Cu3 Ga12 Li4 Y1 [Im-3, no. 204]; ML-r2SCAN+U; permittivity at 633 nm (ε1) -12.5
CoNiPt4 [C2/m]; ML-r²SCAN; permittivity at 633 nm (ε1) -16.7
Cu1 N1 Rh1 Y2 [P4/mmm, no. 123]; ML-r2SCAN+rVV10; permittivity at 633 nm (ε1) -0.3
La2ScAu3Ge4 [P-4m2]; ML-r²SCAN; permittivity at 633 nm (ε1) 3.9
Ir1 Zn5 Zr6 [Cmmm, no. 65]; ML-r²SCAN; permittivity at 633 nm (ε1) 0.3
Au1 Cr1 O1 Y4 [Cmcm, no. 63]; ML-r²SCAN; permittivity at 633 nm (ε1) 0.1
Mg3ZnIn4Sb2Pd9 [I4/mmm]; ML-r²SCAN; permittivity at 633 nm (ε1) -7.3
V2CSe2 [R-3m]; ML-r2SCAN+rVV10; permittivity at 633 nm (ε1) 10.0
CoBiAuAl [P4mm]; ML-r²SCAN; permittivity at 633 nm (ε1) -3.7
Cr1 Cu1 Hf2 [P-3, no. 147]; ML-r²SCAN; permittivity at 633 nm (ε1) -0.6
Sc2MnBiAs2 [P3m1]; ML-r²SCAN; permittivity at 633 nm (ε1) 9.1
Ag1 As1 C2 Sc4 [P-6m2, no. 187]; ML-r²SCAN; permittivity at 633 nm (ε1) 8.8
PuOs2 [Fd-3m]; ML-r²SCAN; permittivity at 633 nm (ε1) -7.7
Pt6 Sn5 Zr3 [Immm, no. 71]; ML-r²SCAN; permittivity at 633 nm (ε1) 4.3
Fe2 Pd4 Zn5 [Fmmm, no. 69]; ML-r²SCAN; permittivity at 633 nm (ε1) -7.0
Fe1 Y3 Zn2 [P4/mmm, no. 123]; ML-r²SCAN; permittivity at 633 nm (ε1) 0.9